README: all listed values are machine-learned estimates of what the stated method would give and should not be cited as calculations or measurements. Some random noise has been added.

Result for the Zr3Au/Ge(001) interface with a substitutional Al atom (remark: an idealized interface), ML-predicted r2SCAN level, interface segregation energy (lowest-energy interface site minus semiconductor bulk site): -1.0 eV.
Here the energy of segregation (dopant at the optimal interface site minus dopant in the semiconductor) for Au on Si(110) with an interstitial C atom at the interface (remark: an idealized interface) is given by ML-predicted r2SCAN as -1.7 eV.
Estimated segregation energy (final minus initial energy as the dopant leaves the semiconductor interior for the best interface site) for Bi at a site normally held by Si at the boundary between Si(110) and a film of YIn3 (remark: an idealized interface) (ML-predicted r2SCAN): -1.7 eV.
Estimated solute segregation energy (energy with the dopant at its preferred interface site less that with it in the semiconductor) for the TiGe2/Si(111) heterointerface hosting a substitutional Sn atom (remark: an idealized interface) (ML-predicted r2SCAN): -0.56 eV.
In the case of In on the Si sublattice at the boundary between SiGe(001) and a film of Lu (remark: an idealized interface), the best-site segregation energy from ML-predicted r2SCAN is 0.0 eV.
Question: For the Pt/Si(001) heterointerface hosting a single Li interstitial (remark: an idealized interface), what is the best-site segregation energy (interface minus semiconductor interior) in ML-predicted r2SCAN? Answer: about -1.9 eV.
For a system consisting of Al on the Si sublattice at the WNi4 (relaxed from COD 1523560)/Si(110) interface (remark: an idealized interface), the ML-predicted r2SCAN dopant segregation energy is about -1.1 eV.
For the LaSn3 (relaxed from COD 5910073)/Si(110) heterointerface hosting substitutional Ga on the Si site (remark: an idealized interface), we find the ML-predicted r2SCAN best-site segregation energy to be -1.1 eV.
For the segregation energy (best interface site versus semiconductor bulk, negative values favour pile-up) of substitutional Ge at the boundary between Si(110) and a film of Ti (remark: an idealized interface), ML-predicted r2SCAN yields -0.1 eV.
In this work, the best-site segregation energy for the Li_i defect at the RhGa (relaxed from COD 1540930)/Si(001) interface (remark: an idealized interface) at the ML-predicted r2SCAN level is -0.75 eV.
For the B_i defect sitting between the Nb film and the Si(001) surface (remark: an idealized interface), ML-predicted r2SCAN gives the minimum segregation energy (interface minus semiconductor interior, at the most favourable site) as about -4.5 eV.
